Surrogate-model predictions

fcc Pb(111) deposited on rhombohedral RbTbSe2(10-14); estimated r2SCAN+rVV10 (remark: this method failed a lab check: work of separation); work of separation: 0.41 J/m²
B2 TbMg(100) deposited on scheelite-type HfGeO4(001); estimated r2SCAN+rVV10 (remark: this method failed a lab check: work of separation); work of separation: 3.15 J/m²
Al(111) on a scheelite-type PbWO4(101) substrate; estimated r2SCAN+rVV10 (remark: this method failed a lab check: a work of adhesion's change between two substrates); work of separation: 0.72 J/m²
Fm-3m Ni(111) on Pm-3n Nb3Ge(111); estimated r2SCAN+rVV10; work of separation: 3.78 J/m²
rutile RuO2(100) deposited on tetragonal FePt(001); estimated r2SCAN+rVV10; work of separation: 3.33 J/m²
fcc Ni(110) deposited on tetragonal K2PdCl4(001); estimated r2SCAN+rVV10 (remark: this method failed a lab check: work of separation); work of separation: 1.35 J/m²
tetragonal FeNi(101) deposited on monoclinic ZrS3(001); estimated r2SCAN+rVV10 (remark: this method failed a lab check: work of separation); work of separation: 1.98 J/m²
Fm-3m LiI(100) on P4/nmm BaZrN2(001); estimated r2SCAN+rVV10; work of separation: 0.51 J/m²
tetragonal RbN3(112) deposited on orthorhombic AlO2H(100); estimated r2SCAN+rVV10; work of separation: 0.38 J/m²
tetragonal GeO2(110) deposited on hexagonal SrAs(10-10); estimated r2SCAN+rVV10; work of separation: 1.61 J/m²
hexagonal TaB2(0001) deposited on orthorhombic YFeO3(110); estimated r2SCAN+rVV10 (remark: this method failed a lab check: work of separation); work of separation: 2.47 J/m²
orthorhombic RbO(011) deposited on orthorhombic Sc2S3(001); estimated r2SCAN+rVV10; work of separation: 0.65 J/m²
Fm-3m CoSi2(110) on Cmc21 Ge2ON2(100); estimated r2SCAN+rVV10 (remark: this method failed a lab check: work of separation); work of separation: 3.01 J/m²
body-centered tetragonal In(001) deposited on hexagonal Ta2AlC(0001); estimated r2SCAN+rVV10; work of separation: 3.05 J/m²
Pnma Ni2Ge(100) on Pm-3n Nb3Pt(110); estimated r2SCAN+rVV10; work of separation: 4.13 J/m²
tetragonal Zr5Te4(100) deposited on orthorhombic BaSiN2(010); estimated r2SCAN+rVV10 (remark: this method failed a lab check: work of separation); work of separation: 0.32 J/m²
rhombohedral BaNiF6(11-20) deposited on cubic AlAs(110); estimated r2SCAN+rVV10; work of separation: 2.14 J/m²
monoclinic MnPS3(001) deposited on cubic SrS(100); estimated r2SCAN+rVV10; work of separation: 0.32 J/m²
hexagonal LaZn5(10-10) deposited on SiO2(100) [P4_12_12]; estimated r2SCAN+rVV10 (remark: this method failed a lab check: work of separation); work of separation: 2.86 J/m²
F-43m NiMnSb(111) on Fm-3m HoTe(100); estimated r2SCAN+rVV10; work of separation: 1.65 J/m²
P212121 BaGeO3(001) on R-3m LiRhO2(10-14); estimated r2SCAN+rVV10; work of separation: 1.21 J/m²
orthorhombic Si2N2O(110) deposited on orthorhombic CaTiO3(100); estimated r2SCAN+rVV10; work of separation: 1.45 J/m²
hexagonal AlN(11-20) deposited on rhombohedral LaAlO3(10-14); estimated r2SCAN+rVV10; work of separation: 2.11 J/m²
hcp Er(0001) deposited on orthorhombic ZrGe2(001); estimated r2SCAN+rVV10; work of separation: 2.89 J/m²